Estimated by a model fitted to DFT

| Compound | Symmetry | Case | Method | Remark | Result |
|---|---|---|---|---|---|
| monoclinic ZrO2 | P21/c | single Ba atom replacing Zr directly beside a single In atom replacing Zr | ML-estimated HSE06 | - | Fermi-level-dependent binding energy at the conduction band's bottom -0.1 eV |
| monoclinic HfO2 | - | Be on the Hf site paired with the Hf vacancy | estimated HSE06 | - | complex binding energy, Be_Hf(-2) + v_Hf(-4) → Be_Hf–v_Hf(-6) -0.92 eV |
| wurtzite GaN | - | Ba on the Ga sublattice as a nearest neighbour of In at a site normally held by Ga | ML-predicted HSE06 | shallow levels aren't counted | transition level above valence band (0/-1) 1.06 eV |
| quartz-type GeO2 | - | C on the O site paired with a Cu_i interstitial | ML-predicted HSE06 | - | binding energy (attraction positive) for C_O(+2) + Cu_i(+2) → C_O–Cu_i(+4) -1.46 eV |